Machine-learning estimates for real and hypothetical materials (not simulated directly)

[ML-DFT (r2SCAN)] Zn5Na2Sb2P2 (Pc), temperature: 300: κ_L (avg., isotopically pure, 300 K, r2SCAN-BTE) = 1.04 W/(m K)
[ML-DFT (r2SCAN)] YPrO2Se (P21/m), at 300 K: k_L (no isotope scattering) = 7.0 W/(m K)
[ML-DFT (r2SCAN)] LiB2C5N (Imm2), absolute temperature 300 K: k_L (no isotope scattering) = 99 W/(m K)
[ML-r²SCAN+rVV10] SnMgAg2Te4 (Cmm2), temperature: 300: κ_L (avg., isotopically pure, 300 K, r2SCAN-BTE) = 0.97 W/(m K)
[ML-DFT (r2SCAN)] Hf6Cs2H5N9 (Cm), temperature: 300: κ_L (avg., isotopically pure, 300 K, r2SCAN-BTE) = 5.6 W/(m K)
[ML-r²SCAN+rVV10] Al4C2SeS (I-4), temperature: 300: κ_L (avg., isotopically pure, 300 K, r2SCAN-BTE) = 39 W/(m K)
[ML-r²SCAN+rVV10] AlRbS2 (P21/c), absolute temperature 300 K: k_L (no isotope scattering) = 1.18 W/(m K)
[ML-DFT (r2SCAN)] ZnCaO2 (Pnma), absolute temperature 300 K: k_L (no isotope scattering) = 4.1 W/(m K)
[ML-DFT (r2SCAN)] Pt2TiO6 (P-31m), temperature: 300: κ_L (avg., isotopically pure, 300 K, r2SCAN-BTE) = 21.0 W/(m K)
[ML-r²SCAN+rVV10] NbSrCsS4 (P21/m), temperature: 300: κ_L (avg., isotopically pure, 300 K, r2SCAN-BTE) = 0.54 W/(m K)
[ML-DFT (r2SCAN)] MnBa4P2O6F4 (Cmce), absolute temperature 300 K: k_L (no isotope scattering) = 1.08 W/(m K)
[ML-DFT (r2SCAN)] Ta8Lu7LaO32 (C2), absolute temperature 300 K: k_L (no isotope scattering) = 3.21 W/(m K)
[ML-DFT (r2SCAN)] UBiCsO6 (Imma), absolute temperature 300 K: k_L (no isotope scattering) = 2.17 W/(m K)
[ML-DFT (r2SCAN)] CsNaIn2O(AsO4)2 (Pnma), at 300 K: k_L (no isotope scattering) = 1.19 W/(m K)
[ML-DFT (r2SCAN)] C13H14N2O3 (P21), temperature: 300: κ_L (avg., isotopically pure, 300 K, r2SCAN-BTE) = 1.36 W/(m K)
[ML-DFT (r2SCAN)] SrBi2F8 (C2/m), at 300 K: k_L (no isotope scattering) = 1.34 W/(m K)
[ML-r²SCAN+rVV10] Sc3LaSi5Se12 (P-4m2): κ_L (avg., isotopically pure, 300 K, r2SCAN-BTE) = 1.78 W/(m K)
[ML-r²SCAN+rVV10] ULiCsSe3 (Cmcm), absolute temperature 300 K: k_L (no isotope scattering) = 1.92 W/(m K)
[ML-DFT (r2SCAN)] PtHo2BaO5 (P4/mbm), absolute temperature 300 K: k_L (no isotope scattering) = 3.3 W/(m K)
[ML-r²SCAN+rVV10] AuCu2BiDy4Sr4Te6Se6 (Pm), temperature: 300: κ_L (avg., isotopically pure, 300 K, r2SCAN-BTE) = 0.75 W/(m K)
[ML-DFT (r2SCAN)] Be2PtSe2S (Pm), temperature: 300: κ_L (avg., isotopically pure, 300 K, r2SCAN-BTE) = 27.6 W/(m K)
[ML-r²SCAN+rVV10] CrMnLiS3 (R3c), absolute temperature 300 K: k_L (no isotope scattering) = 3.9 W/(m K)
[ML-DFT (r2SCAN)] FeHC3O5 (P1), absolute temperature 300 K: k_L (no isotope scattering) = 2.42 W/(m K)
[ML-DFT (r2SCAN)] Ga4Ca2Si5O18 (P-6m2): κ_L (avg., isotopically pure, 300 K, r2SCAN-BTE) = 3.4 W/(m K)
[ML-DFT (r2SCAN)] CdZn3S4 (P4/n), temperature: 300: κ_L (avg., isotopically pure, 300 K, r2SCAN-BTE) = 9.6 W/(m K)
[ML-DFT (r2SCAN)] BiZn2K2SbF12 (P21/m), absolute temperature 300 K: k_L (no isotope scattering) = 0.86 W/(m K)
[ML-DFT (r2SCAN)] potassium tetraperoxotantalate (I-42m): κ_L (avg., isotopically pure, 300 K, r2SCAN-BTE) = 0.96 W/(m K)
[ML-DFT (r2SCAN)] cobalt(II) sulfide (P42/m), absolute temperature 300 K: k_L (no isotope scattering) = 13.9 W/(m K)
[ML-r²SCAN+rVV10] CdMg2Te3 (P42/mnm), absolute temperature 300 K: k_L (no isotope scattering) = 3.06 W/(m K)
[ML-DFT (r2SCAN)] SrCu2GeSe2S2 (Pnma), temperature: 300: κ_L (avg., isotopically pure, 300 K, r2SCAN-BTE) = 1.18 W/(m K)
[ML-DFT (r2SCAN)] Th4Sn3SbAu4 (F-43m), temperature: 300: κ_L (avg., isotopically pure, 300 K, r2SCAN-BTE) = 3.4 W/(m K)
[ML-r²SCAN+U] Cs2MnCo2PdCl6F6 (P21), at 300 K: k_L (no isotope scattering) = 0.64 W/(m K)